| formula | functional | remark | n-type SBH [eV] |
|---|---|---|---|
| Sb(01-12)–1L PtSe$_{2}$ interface | ML-r2SCAN+rVV10 with HSE06 band edges | this method failed a lab check | 0.59 |
| Ru(0001)–1L Sb$_{2}$Te$_{3}$ interface | ML-r2SCAN+rVV10 with HSE06 band edges | this method failed a lab check | -0.26 |
| TaS$_{2}$–1L Bi$_{2}$Se$_{3}$ interface | ML-r2SCAN+rVV10 with HSE06 band edges | this method failed a lab check | 0.47 |
| Tl(0001)–1L phosphorene interface | ML-r2SCAN+rVV10 with HSE06 band edges | this method failed a lab check | 0.29 |
| RuAl(110)–1L BiOI interface | ML-r2SCAN+rVV10 with HSE06 band edges | this method failed a lab check | -0.47 |
| Zn(10-10)–1L HfSe$_{2}$ interface | ML-r2SCAN+rVV10 with HSE06 band edges | this method failed a lab check | 0.24 |
| Sc(0001)–1L BiOCl interface | ML-r2SCAN+rVV10 with HSE06 band edges | this method failed a lab check | 0.40 |
| PdBi$_{2}$–1L ZrS$_{2}$ interface | ML-r2SCAN+rVV10 with HSE06 band edges | this method failed a lab check | 0.28 |
| NiAl(110)–1L MoSe$_{2}$ interface | ML-r2SCAN+rVV10 with HSE06 band edges | this method failed a lab check | 0.68 |
| CuZn(110)–1L BiOBr interface | ML-r2SCAN+rVV10 with HSE06 band edges | this method failed a lab check | -0.25 |
| monolayer BiOCl on Cd(0001) | ML-r2SCAN+rVV10 with HSE06 band edges | this method failed a lab check | -0.36 |
| monolayer HfSe2 on TiN(100) | ML-r2SCAN+rVV10 with HSE06 band edges | this method failed a lab check | 0.14 |